Approximate values: calculated results with some random noise added.

With approximate r²SCAN, the free energy change per solute atom on segregation from the bulk to grain boundaries for the Cu(Ga) alloy at 550 K is -0.23 eV.
Going by approximate r²SCAN, the free energy change per solute atom on segregation from the bulk to grain boundaries for the Co(Zr) alloy at 450 K should be -1.02 eV.
Next is the Au(Mo) alloy at 900 K, where approximate r²SCAN puts the free energy change per solute atom on segregation from the bulk to grain boundaries at about -0.17 eV.
We consider Zn in Ag at 550 K, for which the approximate r²SCAN free energy change per solute atom on segregation from the bulk to grain boundaries is -0.17 eV.
Question: For Li in Co at 450 K, what is the free energy change per solute atom on segregation from the bulk to grain boundaries in approximate r²SCAN? Answer: about -0.35 eV.
When the Ag(Ba) alloy at 750 K is treated with approximate r²SCAN, the free energy change per solute atom on segregation from the bulk to grain boundaries is -1.2 eV.
The predicted free energy change per solute atom on segregation from the bulk to grain boundaries for the W(Si) alloy at 900 K, using approximate r²SCAN, is -1.38 eV.
Estimated free energy change per solute atom on segregation from the bulk to grain boundaries for the Pd(F) alloy at 700 K (approximate r²SCAN): -0.78 eV.
Modelling the Pt(Co) alloy at 850 K with approximate r²SCAN, one finds that the free energy change per solute atom on segregation from the bulk to grain boundaries is 0.25 eV.
